Machine-learning estimates, not calculations

ML-predicted r²SCAN+rVV10 gives P6/mmm NbB2(0001)/I4/mcm CuAl2(110) a work of interfacial separation of 4 J/m².

ML-predicted r²SCAN+rVV10 gives F-43m CuI(110)/P3m1 CuScS2(11-20) a work of interfacial separation of 0.5 J/m².

ML-predicted r²SCAN+rVV10 predicts that I4/mmm VNi3(001)/Cmcm ZrGe2(010) has a work of interfacial separation of 3.9 J/m².

ML-predicted r²SCAN+rVV10 predicts that P6/mmm YCo5(0001)/P6_3/mmc V2GaC(0001) has a work of interfacial separation of 5.3 J/m².